Estimates, from a fitted model

For each compound: ML-estimated Debye temperature [K]; ML-estimated polycrystalline Young's modulus [GPa]
Na3CuF5 400, 64
intermetallic ScMgNi4 420, 177
ZrTaNbVSe 290, 189
HoAl2Pd [Cmcm] 340, 143
K3Ge4Ni 230, 33.6
Mn2SiGe3 440, 179
LuNi1.84Co0.16B2C [No. 139] 390, 205
strontium magnesium phosphide (SrMg2P2) 420, 101